Machine-learning estimates, not calculations

compound	theory	remark	W_sep [J/m²]
I4/mmm Ba2ZrO4(001) on Pa-3 MgSe2(100)	ML-predicted r2SCAN+rVV10	-	0.44
platinum(001) on a TiSi-terminated pentatitanium trisilicide (0001) (Mn5Si3 structure) substrate	ML-predicted r2SCAN+rVV10	this method has passed no lab check, and failed one on pairs that react	5
rhombohedral RbLuSe2(10-14)/cubic carbon(111) interface	ML-predicted r2SCAN+rVV10	-	1.11
Pnnm PtGe2(010) on P42/nmc HgI2(001)	ML-predicted r2SCAN+rVV10	this method failed a lab check: work of separation	0.33
La(001) on LiTaO3(10−10) (lithium niobate structure)	ML-predicted r2SCAN+rVV10	this method failed a lab check: a work of adhesion's change between two substrates	1.54
α-Pa(110)/cubic cobalt disilicide (110) interface	ML-predicted r2SCAN+rVV10	-	3.97
cubic niobium-germanium(110)/cubic carbon(100) interface	ML-predicted r2SCAN+rVV10	this method failed a lab check: work of separation	4.53
rhombohedral trinickel diselenide (10-11)/orthorhombic barium zinc fluoride (010) interface	ML-predicted r2SCAN+rVV10	this method failed a lab check: work of separation	0.4
tetragonal HgCdTe2(001) [zincblende (100)]/cubic rubidium calcium fluoride (100) interface	ML-predicted r2SCAN+rVV10	-	0.37
Immm V3B4(110) on P4/mbm Mo3B2(100)	ML-predicted r2SCAN+rVV10	-	4.83
α-Pa(101)/cubic tetrairon nitride (100) interface	ML-predicted r2SCAN+rVV10	-	4.4
orthorhombic BaAu2P4(011)/rhombohedral boron(10-11) interface	ML-predicted r2SCAN+rVV10	-	2.01